Estimated by a model fitted to DFT

* cubic ScAl3 (100)/hexagonal Ti3Al (0001) junction: ML-r²SCAN+rVV10 W_sep 3.5 J m-2
* Fd-3m LaRh2(100) on F-43m SiGe(110): ML-r²SCAN+rVV10 (remark: this method failed a lab check: work of separation) W_sep 3 J m-2
* cubic V3Sb (111)/cubic YAg (111) junction: ML-r²SCAN+rVV10 W_sep 2.7 J m-2
* cubic YMg (110)/monoclinic GdNbO4 (010) junction: ML-r²SCAN+rVV10 (remark: this method failed a lab check: work of separation) W_sep 1.6 J m-2
* Co(0001) on Ta-ended TaN(0001) (ε-TaN structure): ML-r²SCAN+rVV10 (remark: this method has passed no lab check, and failed one on pairs that react) W_sep 5.7 J m-2
* orthorhombic TaNi3 (001)/tetragonal Sn (100) junction: ML-r²SCAN+rVV10 W_sep 2.9 J m-2
* P63/mmc Hf(10-10) on I4/m Nb5Te4(110): ML-r²SCAN+rVV10 W_sep 2.1 J m-2
* hexagonal Co (10-10)/orthorhombic AgCuS (010) junction: ML-r²SCAN+rVV10 (remark: this method failed a lab check: work of separation) W_sep 2.2 J m-2
* cubic LaPt2 (100)/hexagonal PtSb (10-10) junction: ML-r²SCAN+rVV10 W_sep 2.5 J m-2
* cubic FeNi3 (110)/cubic PrN (100) junction: ML-r²SCAN+rVV10 (remark: this method failed a lab check: work of separation) W_sep 2.5 J m-2
* Pm-3m NdHg(100) on I41/amd BaCu2O2(001): ML-r²SCAN+rVV10 (remark: this method failed a lab check: work of separation) W_sep 2.8 J m-2
* tetragonal NbBO4 (110)/cubic RuTe2 (111) junction: ML-r²SCAN+rVV10 W_sep 0.3 J m-2
* orthorhombic TaB (010)/tetragonal PdS (001) junction: ML-r²SCAN+rVV10 (remark: this method failed a lab check: work of separation) W_sep 4.4 J m-2
* tetragonal MgSb2O6 (001)/tetragonal CaMoO4 (101) junction: ML-r²SCAN+rVV10 W_sep 1.4 J m-2
* Im-3m Nb(111) on Fm-3m Ir(110): ML-r²SCAN+rVV10 W_sep 6.2 J m-2
* cubic Ir2P (111)/cubic TmMg (100) junction: ML-r²SCAN+rVV10 W_sep 4 J m-2
* cubic Mo (100)/hexagonal Sr (10-10) junction: ML-r²SCAN+rVV10 W_sep 1.8 J m-2
* hexagonal ScTe (10-10)/orthorhombic SrY2O4 (100) junction: ML-r²SCAN+rVV10 (remark: this method failed a lab check: work of separation) W_sep 0.5 J m-2
* tetragonal Ni2B (101)/hexagonal V2AlC (0001) junction: ML-r²SCAN+rVV10 W_sep 5.4 J m-2
* cubic YH2 (111)/cubic LaZn (100) junction: ML-r²SCAN+rVV10 W_sep 1.6 J m-2
* SiO2 (111) (α-cristobalite type)–Cu (001) interface: ML-r²SCAN+rVV10 (remark: this method failed a lab check: a work of adhesion's change between two substrates) W_sep 0.8 J m-2
* orthorhombic Ba3P4 (010)/rhombohedral LaCuO2 (01-12) junction: ML-r²SCAN+rVV10 W_sep 0.7 J m-2
* trigonal SiTe2 (01-11)/hexagonal CoSn (20-21) junction: ML-r²SCAN+rVV10 W_sep 1.4 J m-2
* hexagonal Hf5Ge3 (10-10)/monoclinic Pd7Se2 (001) junction: ML-r²SCAN+rVV10 W_sep 4.2 J m-2